Estimated by a model fitted to DFT

| formula | space group | case | theory | complex binding energy (Cu_i^{2+} + O_i^{+} → (Cu_i-O_i)^{3+}, positive = bound) [eV] |
|---|---|---|---|---|
| polar orthorhombic HfO2 | Pca2_1, orthorhombic | Cu interstitial adjacent to an O interstitial (Cu_i–O_i) | ML-predicted DFT-HSE06 | 0.04 |